ZnAl4P4S (space group P3m1) (at 300 K) was studied in ML-r²SCAN+rVV10, where its lattice thermal conductivity without isotope scattering equals 24.2 W/(m K). SiO2(101) (α-cristobalite structure) with a Pt(001) overlayer was studied in ML-r²SCAN+rVV10 (remark: this method failed a lab check), where its work of separation equals 0.37 J/m^2.